Surrogate-model predictions

## monoclinic HfO₂, pair made of an arsenic-for-hafnium substitution and an arsenic-for-hafnium substitution
ML-estimated HSE results
remark: shallow levels aren't counted
(2+/0) transition level above the valence band: 3.03 eV

## diamond cubic Si (Fd-3m), As on Si's site next to interstitial Cr
estimated HSE results
binding energy for As_Si⁺ + Crᵢ⁰ + e⁻ -> (As_Si–Crᵢ)⁰ (positive means attraction): 0.16 eV